crystal & symmetry & functional & free-carrier plasma frequency [eV] \\
\hline
TiAl6In3Ni2Pd3 & R3m & ML-DFT-r2SCAN & 3.8 \\
BaAlGa2Sn & Imm2 & ML-DFT-r2SCAN & 4.5 \\